{"formula": "SnSe monolayer supported on VN(100)", "xc": "ML-r2SCAN+rVV10", "unrelaxed work of adhesion [J/m2]": 0.7}
{"formula": "Bi2Te3 monolayer supported on Cd(0001)", "xc": "ML-r2SCAN+rVV10", "unrelaxed work of adhesion [J/m2]": 0.5}
{"formula": "monolayer MoSe2 on W(110)", "xc": "ML-r2SCAN+rVV10", "unrelaxed work of adhesion [J/m2]": 1.5}
{"formula": "monolayer BiOI on Cd(10-10)", "xc": "ML-r2SCAN+rVV10", "unrelaxed work of adhesion [J/m2]": 0.3}
{"formula": "MoSi2N4 monolayer supported on HfSiS", "xc": "ML-r2SCAN+rVV10", "unrelaxed work of adhesion [J/m2]": 0.3}
{"formula": "PbI2 monolayer supported on Ag(100)", "xc": "ML-r2SCAN+rVV10", "unrelaxed work of adhesion [J/m2]": 0.4}
{"formula": "monolayer WSe2 on Cu(111)", "xc": "ML-r2SCAN+rVV10", "unrelaxed work of adhesion [J/m2]": 0.8}
{"formula": "ZrNCl monolayer supported on PdBi2", "xc": "ML-r2SCAN+rVV10", "unrelaxed work of adhesion [J/m2]": 0.3}